Estimates, from a fitted model

ML-estimated electrical resistivity [μΩ cm]
ErTi$_{2}$Pb, 90
HoInS, 58
Ni$_{0.97}$Pd$_{0.03}$Se, 110
Si$_{5}$Ni$_{6}$, 47
Cmcm CeGa3Ag, 48
LuB$_{2}$Rh$_{3}$, 41
PrGe2Ti2, 100
P-3m1 ZnCu10P3, 36
Be$_{12}$Fe$_{0.25}$Mn$_{0.75}$, 34
Li$_{3}$Sn, 43
Ce2RhB10, 63
Ta$_{2}$Rh$_{5}$B$_{4}$, 90
Hf$_{2}$Sc$_{3}$S$_{2}$, 64
Ge$_{7}$In$_{13}$, 31
HfPd2, 43
Sn$_{7}$Pt$_{3}$, 26
CePt3, 100
Nd(Si3Os)4, 120
Hf10CoSb5, 150
tetragonal LaNi$_{3}$Si (P4mm, #99), 70
Ga$_{4}$CoP, 56
La$_{2}$W$_{2}$C$_{3}$, 140
Pr(In3Ir)4, 130
Cu3Te4, 100